WCrPtIr [Pmmm]
functional: ML-r²SCAN
ε_2^inter(3 eV): 28

Y6InTe2 [P-62m]
functional: ML-r²SCAN
ε_2^inter(3 eV): 9

Sr4CuRu5 [P4/mmm]
functional: ML-r²SCAN
ε_2^inter(3 eV): 10

ZrMg3Sn [P21/m]
functional: ML-r²SCAN
ε_2^inter(3 eV): 18

BiPd4Te5 [I4/m]
functional: ML-r2SCAN+rVV10
ε_2^inter(3 eV): 9

CaO2ZnSi [Imm2]
functional: ML-r²SCAN
ε_2^inter(3 eV): 3.5

Ag2AsS5 [Pmm2]
functional: ML-r2SCAN+rVV10
ε_2^inter(3 eV): 3.5

K7Ca8Bi2Pb7 [R3]
functional: ML-r²SCAN
ε_2^inter(3 eV): 11